Values estimated by a neural network.

We ran ML-HSE06 + SOC on Al0.9375Ga0.0625Sb/InAs0.3125P0.6875 on InP(001) (remark: this method failed a lab check) and found that its VBO (first layer − the second layer) is 0.73 eV.
When Co2TaTe2 (Pnma) is calculated with ML-r2SCAN, the plasma energy is 2.22 eV.
When GdO4RbTi(101) surface (P-42_1m) (from the bulk band edges) is calculated with ML-HSE06, the ionization energy is 5.57 eV.
We ran ML-RPBE on Mg6Si3Sr2(20-21) surface (P-62m) and found that its DFT (RPBE) adsorption energy for C* is 2.62 eV.
When a neutral indium-site vacancy in BaCu2In5 (Immm) (in the indium-rich limit) is calculated with ML-r2SCAN, the energy of formation is 0.77 eV.
We ran ML-HSE06 + SOC on In0.8125Ga0.1875As/In0.3125Al0.3125Ga0.375As0.125P0.875 on In0.125Ga0.875As(001) (remark: this method failed a lab check) and found that its CBO (second layer − the first layer) is 0.79 eV.
We ran ML-r2SCAN on Ir3PdAl4 (P4/mmm) and found that its estimated bandgap energy is 0.00 eV.
When a film of crystalline NbTaN2 on a-SiO2 is calculated with ML-r2SCAN (remark: a learned potential made the glass; this method failed a lab check), the effective work function is 4.73 eV.
When amorphous Zr20As7Si73 is calculated with ML-r2SCAN (remark: a learned potential made the glass), the εs is 18.0.
We ran ML-r²SCAN with HSE06 band edges on hydrogen at an interstitial site in MgO4Zn3 (Cm) (optimal growth conditions for forming the defect) (remark: further charges may be stable) and found that its formation energy for EF in the middle of the band gap is 0.64 eV.
When Be4C5N10Zn (I-4) is calculated with ML-r²SCANh, the static k value is 6.30.
When SiC2N4 (100)/cadmium telluride (110) is calculated with ML-r²SCAN+rVV10 (remark: this method failed a lab check), the work per unit area to separate the interface into two free surfaces is 0.64 J/m².
We ran ML-HSE06 on Al3Sb3Si4 (Pca2_1) and found that its estimated bandgap energy is 0.79 eV.
We ran ML-r2SCAN on Sc6TaV2Zn3N12 (Cmmm) and found that its plasma energy is 1.76 eV.
We ran ML-HSE06 on DyFH6O6Si4(100) surface (P1) (from the bulk band edges) (remark: 4f levels left out) and found that its ionization energy is 8.52 eV.
When crystalline MoW on amorphous HfO2 is calculated with ML-r2SCAN (remark: a learned potential made the glass; this method failed a lab check), the effective work function is 3.95 eV.